# Neural-network predictions for possibly hypothetical materials

## barium telluride in Fm3̄m, No. 225, F substituting for Te (F_Te), Δμ at the growth limit of lowest defect ΔHf
ML-r2SCAN+rVV10 with HSE06 band edges results
remark: further charges may be stable
defect formation energy at mid-gap: 0.15 eV

## Mg₅CuH₈Br₄ in C2/m, No. 12
ML-r2SCAN+rVV10 results
ΔHf: -0.65 eV per atom

## a-Se-Sb (4 at.% Sb, balance Se)
ML-r²SCAN results
remark: a learned potential made the glass
dielectric constant κ (static): 9.2

## amorphous zirconium bismuth oxide (Bi/(Zr+Bi) = 0.3)
ML-r2SCAN with HSE06's shift results
remark: a learned potential made the glass; this method failed a lab check
estimated band gap energy by the Tauc method: 3.92 eV

## ZrSn in Pnma, No. 62, vacancy-mediated Sn self-diffusion, path: the easiest
ML-r2SCAN on a learned potential's paths results
barrier height for migration: 0.61 eV

## Pt in Fm-3m, dilute Ni solute
ML-r²SCAN results
E_sol relative to the pure solute element: -0.39 eV

## YGeO in C2/m, (11-1) surface, from the bulk band edges
ML-r²SCAN results
ionization potential (IP): 4.00 eV

## K₂Ca(SO₄)₂ in R3̄m, No. 166
ML-r²SCAN results
rigidity modulus: 26.1 GPa